Within ML-r2SCAN with HSE06 band edges, the Mg2Au/SiGe(100) interface (remark: this method failed a lab check) is found to have an electron barrier of 0.63 eV.

the Ti2Pd/ZnO(000-1) interface was studied in ML-r2SCAN with HSE06 band edges (remark: this method failed a lab check), where its electron barrier equals -0.06 eV.